Estimates, from a fitted model

Each compound, then its ML-estimated forbidden gap [electron-volts]
BiOBr0.86I0.14: 2.2
CsP(BrO4)2: 4.8
Mg2Sn0.99Ge0.01SiAs4: 1.6
Al0.01C0.99N: 4.7
CsIn5S12Zn4: 2.8
Rb2PbI3Br3: 1.7
Ba4Ga3.6In0.4SnSe12: 2.2
LiCdEuTe3: 1.5
Mg1.92Ga0.08Si: 0.8
Ca5.7Mg0.3Si2H6O13: 6.4
GaP0.02Sb0.98: 0.69
YIn3(BO3)4: 5.0
BaCaGe: 0.8
Zn0.5Be0.5Se: 3.7
Yb1.83Ta14.7Nb0.3O32: 0.14
Nd9InS14O: 2.5
Bi5P3O3: 0.70
Ba2BeAs2: 1.1
PrSbO4: 3.8
EuAl2Se4: 2.8
Sr7CoMo2Se2O18: 2.4
Ba3Ti2O5F4: 3.6
CdMnS2: 2.8
LiC2N3: 5.3